# Learned estimates of DFT results for known or invented materials (not simulated directly)

crystal & functional & remark & electron Schottky barrier [eV] \\
\hline
ML MoSe$_{2}$/Pb(111) & ML-r2SCAN+rVV10 with HSE06 band edges & this method failed a lab check & 0.48 \\
ML α-In$_{2}$Se$_{3}$ (octahedral In down)/VS$_{2}$ & ML-r2SCAN+rVV10 with HSE06 band edges & this method failed a lab check & 0.24 \\
monolayer PdSe2 on Pd(110) & ML-r2SCAN+rVV10 with HSE06 band edges & this method failed a lab check & 1.05 \\
ML PdSe$_{2}$/Al(100) & ML-r2SCAN+rVV10 with HSE06 band edges & this method failed a lab check & 1.07 \\
ML Sb$_{2}$Te$_{3}$/Os(10$\bar{1}$0) & ML-r2SCAN+rVV10 with HSE06 band edges & this method failed a lab check & -0.06 \\
ML MoSSe (Se side down)/Ti(0001) & ML-r2SCAN+rVV10 with HSE06 band edges & this method failed a lab check & 0.88 \\
ML Bi$_{2}$Te$_{3}$/NiAl(110) & ML-r2SCAN+rVV10 with HSE06 band edges & this method failed a lab check & -0.73 \\
monolayer BiOI on TaN(100) & ML-r2SCAN+rVV10 with HSE06 band edges & this method failed a lab check & -0.80 \\
ML BiOCl/Cd(0001) & ML-r2SCAN+rVV10 with HSE06 band edges & this method failed a lab check & -0.36 \\
ML HfS$_{2}$/Y(0001) & ML-r2SCAN+rVV10 with HSE06 band edges & this method failed a lab check & 0.32 \\
monolayer WS2 on VN(100) & ML-r2SCAN+rVV10 with HSE06 band edges & this method failed a lab check & 0.30 \\
ML GaTe/ZrTe$_{2}$ & ML-r2SCAN+rVV10 with HSE06 band edges & this method failed a lab check & 1.38 \\
ML Sb$_{2}$Te$_{3}$/Ti$_{2}$CCl$_{2}$ & ML-r2SCAN+rVV10 with HSE06 band edges & this method failed a lab check & 0.23 \\
monolayer phosphorene on Re(0001) & ML-r2SCAN+rVV10 with HSE06 band edges & this method failed a lab check & 0.54 \\
ML SnO/Al(100) & ML-r2SCAN+rVV10 with HSE06 band edges & this method failed a lab check & 1.65 \\
ML arsenene/Ag(110) & ML-r2SCAN+rVV10 with HSE06 band edges & this method failed a lab check & 0.50 \\